These calculated values have been blurred a little, so none is exact

## polar orthorhombic HfO2, La at a Hf site next to a Ta_Hf substitution
approximate HSE06 results
remark: some electrons of La_Hf–Ta_Hf(-4) may be the host's own; La_Hf–Ta_Hf(-4) may not be converged; some electrons of La_Hf–Ta_Hf(-5) may be the host's own; La_Hf–Ta_Hf(-5) may not be converged
transition level above valence band (-4/-5): 6.35 eV